Estimates for ideal, clean interfaces

hexagonal WC(10-11) with an orthorhombic CuSe$_{2}$(010) overlayer by ML-estimated r²SCAN+rVV10 => work of separation 2.7 J/m²
α-Ga(100) with a rhombohedral Ti$_{2}$O$_{3}$(0001) overlayer by ML-estimated r²SCAN+rVV10 => work of separation 1.8 J/m²
tetragonal CdZnTe$_{2}$(001) [zincblende (100)] with a cubic ScSb(100) overlayer by ML-estimated r²SCAN+rVV10 (remark: this method failed a lab check: work of separation) => work of separation 0.5 J/m²
orthorhombic RuSb$_{2}$(101) with a M'-type GdTaO$_{4}$(11-1) overlayer by ML-estimated r²SCAN+rVV10 => work of separation 0.6 J/m²
R32 Ni3Se2(01-12) on Fm-3m PbSe(110) by ML-estimated r²SCAN+rVV10 (remark: this method failed a lab check: work of separation) => work of separation 0.8 J/m²
cubic ScSe(100) with a body-centered cubic Mo(100) overlayer by ML-estimated r²SCAN+rVV10 => work of separation 2.2 J/m²
tetragonal CuInSe$_{2}$(110) with a cubic Ge(110) overlayer by ML-estimated r²SCAN+rVV10 => work of separation 1.5 J/m²
orthorhombic Gd$_{3}$GaO$_{6}$(110) with a tetragonal TiSb$_{2}$(101) overlayer by ML-estimated r²SCAN+rVV10 (remark: this method failed a lab check: work of separation) => work of separation 0.8 J/m²
I41/amd MoB(001) on P63/mmc ZrNi3(10-10) by ML-estimated r²SCAN+rVV10 => work of separation 5.1 J/m²
tetragonal SrGa$_{4}$(101) with a rhombohedral LiPb(11-20) overlayer by ML-estimated r²SCAN+rVV10 => work of separation 1.2 J/m²
face-centered cubic Pt(100) with a hexagonal NbN(10-11) overlayer by ML-estimated r²SCAN+rVV10 => work of separation 5.2 J/m²
I4/mcm Ir3Si(001) on Fm-3m KBr(100) by ML-estimated r²SCAN+rVV10 (remark: this method failed a lab check: work of separation) => work of separation 0.6 J/m²
cubic MgSe$_{2}$(110) with a CaF2-type NiSi$_{2}$(110) overlayer by ML-estimated r²SCAN+rVV10 (remark: this method failed a lab check: work of separation) => work of separation 0.8 J/m²
Nowotny–Juza LiZnP(110) with a body-centered cubic Na(110) overlayer by ML-estimated r²SCAN+rVV10 (remark: this method failed a lab check: work of separation) => work of separation 0.7 J/m²
Pm-3n V3Sb(110) on P21/m Nb2Se3(10-1) by ML-estimated r²SCAN+rVV10 => work of separation 3 J/m²
HfSi$_{2}$(101)/Sn(100) interface by ML-estimated r²SCAN+rVV10 (remark: this method has passed no lab check, and failed one on pairs that react) => work of separation 1.5 J/m²
tetragonal Cu$_{2}$CdGeSe$_{4}$(001) with a tetragonal SnF$_{4}$(001) overlayer by ML-estimated r²SCAN+rVV10 => work of separation 0.3 J/m²
orthorhombic MgB$_{4}$(100) with a hexagonal WS$_{2}$(0001) overlayer by ML-estimated r²SCAN+rVV10 => work of separation 0.5 J/m²
orthorhombic TiSi(210) with a trigonal Ti$_{6}$O(10-10) overlayer by ML-estimated r²SCAN+rVV10 => work of separation 3.6 J/m²
cubic ZnTe(110) with a rhombohedral Ni$_{3}$Se$_{2}$(01-12) overlayer by ML-estimated r²SCAN+rVV10 (remark: this method failed a lab check: work of separation) => work of separation 1 J/m²
tetragonal SnO$_{2}$(100) with an orthorhombic YSi(111) overlayer by ML-estimated r²SCAN+rVV10 (remark: this method failed a lab check: work of separation) => work of separation 2.2 J/m²
I4/mcm Mo5Ge3(101) on P63/mmc Ta4AlC3(0001) by ML-estimated r²SCAN+rVV10 => work of separation 4.3 J/m²
cubic AgCl(100) with a MgCu2-type HfMo$_{2}$(100) overlayer by ML-estimated r²SCAN+rVV10 (remark: this method failed a lab check: work of separation) => work of separation 2.9 J/m²
LaGaO$_{3}$(120)/Y(0001) interface by ML-estimated r²SCAN+rVV10 (remark: this method failed a lab check: a work of adhesion's change between two substrates) => work of separation 2.9 J/m²
hexagonal GaS(0001) with a rhombohedral TlErS$_{2}$(0001) overlayer by ML-estimated r²SCAN+rVV10 => work of separation 0.2 J/m²
CrB-type NiB(111) with a body-centered cubic Ta(110) overlayer by ML-estimated r²SCAN+rVV10 => work of separation 5.1 J/m²
Pnma Nb2C(100) on P63/mmc Ti2AlN(0001) by ML-estimated r²SCAN+rVV10 => work of separation 3.6 J/m²
R3m NiS(02-21) on P63/mmc Zn(0001) by ML-estimated r²SCAN+rVV10 => work of separation 1.2 J/m²
t-ZrO$_{2}$(100) with a tetragonal AgTaF$_{6}$(001) overlayer by ML-estimated r²SCAN+rVV10 => work of separation 1 J/m²
tetragonal WSi$_{2}$(001) with a tetragonal Nb$_{4}$N$_{5}$(001) overlayer by ML-estimated r²SCAN+rVV10 => work of separation 2.4 J/m²
R-3m La2GeI2(0001) on Imma MgB7(001) by ML-estimated r²SCAN+rVV10 => work of separation 0.4 J/m²
hexagonal Tm(10-11) with a body-centered cubic W(100) overlayer by ML-estimated r²SCAN+rVV10 => work of separation 3.9 J/m²